Surrogate-model predictions for materials that may not exist

Calculations on C$_{17}$H$_{13}$BrO$_{2}$Se (space group P$\bar{1}$) with ML-r2SCAN+rVV10 yield a shear modulus of 5 GPa.

Calculations on Al$_{5}$Zn$_{10}$Ga$_{3}$Co$_{9}$ (space group C2/m) with ML-r2SCAN meta-GGA yield a shear modulus of 65 GPa.